Estimates for ideal, clean interfaces

At the ML-predicted r²SCAN+rVV10 level, Mg3Sb2(10-11) on top of ZnO2H2(010) shows a work of separation W_sep of 1.16 J m-2. At the ML-predicted r²SCAN+rVV10 level, Pa(101) on top of Ni3Sn4(001) shows a work of separation W_sep of 3.28 J m-2. According to ML-predicted r²SCAN+rVV10, tetragonal YSi2(001) on top of InAs(100) (remark: this method failed a lab check: work of separation) has a work of separation W_sep of 1.55 J m-2. At the ML-predicted r²SCAN+rVV10 level, BaPd(010) on top of FeCo(110) shows a work of separation W_sep of 1.68 J m-2. At the ML-predicted r²SCAN+rVV10 level, cubic TaN(100) on top of AuSn4(110) shows a work of separation W_sep of 1.15 J m-2. According to ML-predicted r²SCAN+rVV10, GaAs(110) on top of Rb2PbCl6(110) has a work of separation W_sep of 0.81 J m-2. At the ML-predicted r²SCAN+rVV10 level, Gd2BiO2(001) on top of LaCuOSe(102) (remark: this method failed a lab check: work of separation) shows a work of separation W_sep of 1.64 J m-2. At the ML-predicted r²SCAN+rVV10 level, P63/mmc Tc(0001) on Cmcm CaTi2O4(021) shows a work of separation W_sep of 3.2 J m-2. According to ML-predicted r²SCAN+rVV10, AlB2-type YSi2(10-10) on top of YPt3(100) has a work of separation W_sep of 5.31 J m-2. According to ML-predicted r²SCAN+rVV10, WB2(10-12) on top of Ag2F(10-10) has a work of separation W_sep of 2.16 J m-2. At the ML-predicted r²SCAN+rVV10 level, Pcca BiGaO3(010) on P2/c YTaO4(001) shows a work of separation W_sep of 0.41 J m-2. According to ML-predicted r²SCAN+rVV10, NbP(103) on top of Ni3C(10-14) has a work of separation W_sep of 3.87 J m-2. According to ML-predicted r²SCAN+rVV10, NiS(02-21) on top of MoP2(111) has a work of separation W_sep of 2 J m-2. According to ML-predicted r²SCAN+rVV10, Fm-3m LaSe(100) on Pnma Cr3C2(001) has a work of separation W_sep of 2.06 J m-2. At the ML-predicted r²SCAN+rVV10 level, Ta3Al2C(110) on top of NiB(110) shows a work of separation W_sep of 4.69 J m-2. According to ML-predicted r²SCAN+rVV10, TaSb2(001) on top of RbErS2(0001) (remark: this method failed a lab check: work of separation) has a work of separation W_sep of 0.37 J m-2. According to ML-predicted r²SCAN+rVV10, CoSn2(100) on top of PtTe2(0001) has a work of separation W_sep of 0.67 J m-2. According to ML-predicted r²SCAN+rVV10, I-42d CuGaS2(101) on R-3m RbLuSe2(10-14) has a work of separation W_sep of 0.6 J m-2. At the ML-predicted r²SCAN+rVV10 level, WC(10-10) on top of Ru2Si(010) shows a work of separation W_sep of 4.86 J m-2. At the ML-predicted r²SCAN+rVV10 level, Ta4AlC3(0001) on top of AgScO2(11-20) (remark: this method failed a lab check: work of separation) shows a work of separation W_sep of 2.61 J m-2. At the ML-predicted r²SCAN+rVV10 level, MoP(0001) on top of Ho(10-11) shows a work of separation W_sep of 3.94 J m-2. At the ML-predicted r²SCAN+rVV10 level, Co2B(101) on top of MgSiN2(100) (remark: this method failed a lab check: work of separation) shows a work of separation W_sep of 2.46 J m-2. At the ML-predicted r²SCAN+rVV10 level, W2C(101) on top of PbS(110) (remark: this method failed a lab check: work of separation) shows a work of separation W_sep of 2.06 J m-2. At the ML-predicted r²SCAN+rVV10 level, CoSn(20-21) on top of RbAlF4(100) (remark: this method failed a lab check: work of separation) shows a work of separation W_sep of 0.3 J m-2.